Predictions of a model fitted to DFT for materials that may not exist.

an ML model of a dielectric-dependent hybrid + SOC predicts that PbSnO3/LaGa0.5In0.5O3 on LaAl0.25Sc0.75O3(001) (remark: this method failed a lab check) has an electron barrier from the first layer into the second of 1.64 eV.

an ML model of a dielectric-dependent hybrid + SOC gives SrZr0.75Sn0.25O3/BiScO3 on CaSnO3(001) (remark: this method failed a lab check) an electron barrier from the first layer into the second of -1.36 eV.

an ML model of a dielectric-dependent hybrid + SOC predicts that β-Al1.25In0.5Ga0.25O3/β-Al0.25In0.5Ga1.25O3 on β-Ga2O3(001) (remark: this method failed a lab check) has an electron barrier from the first layer into the second of -0.62 eV.

an ML model of a dielectric-dependent hybrid + SOC gives the β-Ga2O3/β-AlGaO3 heterojunction (substrate: β-AlIn0.25Ga0.75O3(010)) (remark: this method failed a lab check) an electron barrier from the first layer into the second of 1.11 eV.

an ML model of a dielectric-dependent hybrid + SOC predicts that the lead metastannate/LaScxY1−xO3 (x = 0.25) heterojunction (substrate: Ba0.5Pb0.5Hf0.5Ti0.5O3(001)) (remark: this method failed a lab check) has an electron barrier from the first layer into the second of 3.20 eV.

an ML model of a dielectric-dependent hybrid + SOC gives the LaAlxIn1−xO3 (x = 0.25)/potassium niobate heterojunction (substrate: SrTiO3(001)) (remark: this method failed a lab check) an electron barrier from the first layer into the second of -2.74 eV.

an ML model of a dielectric-dependent hybrid + SOC gives β-Ga2O3/β-Al1.25In0.5Ga0.25O3 on β-Al0.5In0.5GaO3(−201) (remark: this method failed a lab check) an electron barrier from the first layer into the second of 0.75 eV.

an ML model of a dielectric-dependent hybrid + SOC gives the sodium antimonate/CaxPb1−xSnO3 (x = 0.5) heterojunction (substrate: SrSnO3(001)) (remark: this method failed a lab check) an electron barrier from the first layer into the second of 1.72 eV.

an ML model of a dielectric-dependent hybrid + SOC predicts that the β-(InxGa1−x)2O3 (x = 0.25)/β-Al0.25In0.5Ga1.25O3 heterojunction (substrate: β-Al0.25Ga1.75O3(010)) (remark: this method failed a lab check) has an electron barrier from the first layer into the second of 0.20 eV.

an ML model of a dielectric-dependent hybrid + SOC predicts that CaZrO3/NaSbO3 on BaSnO3(001) (remark: this method failed a lab check) has an electron barrier from the first layer into the second of -3.58 eV.

an ML model of a dielectric-dependent hybrid + SOC gives the β-Al1.25In0.5Ga0.25O3/β-AlxIn1−xGaO3 (x = 0.5) heterojunction (substrate: β-AlGaO3(010)) (remark: this method failed a lab check) an electron barrier from the first layer into the second of -0.52 eV.

an ML model of a dielectric-dependent hybrid + SOC predicts that the SrHfxTi1−xO3 (x = 0.25)/LaAlxSc1−xO3 (x = 0.5) heterojunction (substrate: K0.5Na0.5Ta0.25Nb0.75O3(001)) (remark: this method failed a lab check) has an electron barrier from the first layer into the second of 2.62 eV.

an ML model of a dielectric-dependent hybrid + SOC gives the strontium stannate/BaSnxTi1−xO3 (x = 0.25) heterojunction (substrate: GdScO3(001)) (remark: this method failed a lab check) an electron barrier from the first layer into the second of -0.34 eV.

an ML model of a dielectric-dependent hybrid + SOC gives the β-(AlxGa1−x)2O3 (x = 0.125)/β-AlxIn1−xGaO3 (x = 0.5) heterojunction (substrate: β-AlGaO3(010)) (remark: this method failed a lab check) an electron barrier from the first layer into the second of -0.46 eV.

an ML model of a dielectric-dependent hybrid + SOC gives the β-AlInxGa1−xO3 (x = 0.25)/β-(InxGa1−x)2O3 (x = 0.125) heterojunction (substrate: β-Al0.75In0.25GaO3(001)) (remark: this method failed a lab check) an electron barrier from the first layer into the second of -0.69 eV.

an ML model of a dielectric-dependent hybrid + SOC gives β-Al0.5Ga1.5O3/β-Al0.75In0.25GaO3 on β-Y2O3(001) (remark: this method failed a lab check) an electron barrier from the first layer into the second of 0.13 eV.